Q: What does ML-r2SCAN+U give for rhombohedral SrZn(SeO4)2 (R-3) (at 300 K)?
A: The monoisotopic lattice thermal conductivity is 1.36 W m⁻¹ K⁻¹.

Task: estimate the ML-r2SCAN+rVV10 result for LaCdPSe (P3m1) (at 300 K).
Answer: monoisotopic lattice thermal conductivity 3.3 W m⁻¹ K⁻¹

Task: estimate the ML-r2SCAN+U result for rhombohedral Te2AlSO6 (R3) (at 300 K).
Answer: monoisotopic lattice thermal conductivity 3.9 W m⁻¹ K⁻¹

Q: What does ML-r2SCAN+rVV10 give for Na2InAlGe4 (Cc) (temperature: 300)?
A: The κL (avg., isotopically pure, 300 K, r2SCAN-BTE) is 1.32 W m⁻¹ K⁻¹.

Q: What does ML-DFT (r2SCAN) give for monoclinic Al4TiO8 (C2/m)?
A: The κL (avg., isotopically pure, 300 K, r2SCAN-BTE) is 18.1 W m⁻¹ K⁻¹.

Task: estimate the ML-DFT (r2SCAN) result for Mg2SiTcTe2O10 (Pbcn) (at 300 K).
Answer: monoisotopic lattice thermal conductivity 4.0 W m⁻¹ K⁻¹

Q: What does ML-DFT (r2SCAN) give for Cd2Ge3O8 (P4332) (at 300 K)?
A: The monoisotopic lattice thermal conductivity is 5.9 W m⁻¹ K⁻¹.

Task: estimate the ML-DFT (r2SCAN) result for monoclinic MgPt8PbS10 (C2/c) (temperature: 300).
Answer: κL (avg., isotopically pure, 300 K, r2SCAN-BTE) 4.4 W m⁻¹ K⁻¹